{"formula": "ordered Co₂Si₀.₇₅Ge₀.₂₅", "sg": "Pmma, #51", "xc": "ML-r2SCAN", "C44 [GPa]": 112}
{"formula": "IO₆RuSr₂", "sg": "R3̄, #148", "xc": "ML-r2SCAN", "F_vib including zero-point energy at 200 K [meV/atom]": 39}